Estimates, from a fitted model

ML-estimated highest zone-centre phonon frequency [cm⁻¹]
La2CrFeO6, 694
CaSi6ON8, 1135
Mg3Si2Se6, 505
K10Cd4Cu3Si3O18, 912
K2BaPdF8, 575
ReClN, 815
Yb2MnCuO6, 648
RbZnCl3, 313
scandium arsenate (ScAsO4), 914
MgTa2F12, 754
InP0.54Sb0.46, 314
Mg2GaAsN4, 835
VCuO3, 769
Cs4Se2S5, 454
As3Se4, 280
Zn2Ge, 188
GdBa2TaO6, 774
NdCo3(BO3)4, 1335
Mn4O11.5F0.5 (space group Cmcm), 1020
Sr3InO, 210
SrGaO3, 644
Zn7Bi, 204
CoCrO3, 679
Sr2TiRuO6, 766